Estimates, from a fitted model

# ML-estimated static dielectric constant; ML-estimated shear modulus [gigapascals]; ML-estimated total thermal conductivity [W/m·K]; ML-estimated Young modulus [GPa]
BiNbCu₀.₀₀₇Ni₀.₀₀₁₂V₀.₀₀₄₈O₄.₀₂₂ | 50 44 1.5 112
GdTaGeO6 | 22 72 3.5 186
SbP₄S₈ | 12 10 1.6 23.8
CaTi(BO₃)₂ | 14 65 8.0 169
HgErGaO4 [I4/mmm] | 13 45 3.0 119
Mn₂GeTe₄ | 18 16 1.6 41.1
Cs₅Cu₂Cl₉ | 5.4 5.4 0.70 14.6
Ba₂ZnSi₂S₆O [P-42₁m] | 8 22 1.2 57